Surrogate-model predictions

Compound; Theory; Remark; Work of separation [J/m²]
Sr(111) bonded to Ta2O5(110) (B-type pentoxide structure); estimated r2SCAN+rVV10; this method failed a lab check: a work of adhesion's change between two substrates; 1.86
Pnma CoB(110) on P4/nmm SnO(001); estimated r2SCAN+rVV10; this method failed a lab check: work of separation; 1.82